The (111) surface plane of Cu2 K1 O2 (Pnma, #62) was studied in ML-r²SCAN+rVV10, where its ionization potential (IP) equals 3.60 eV.
La4P2TeSe (P2/m) was studied in ML-r²SCAN+rVV10, where its bare plasma frequency ω_pl equals 3.52 eV.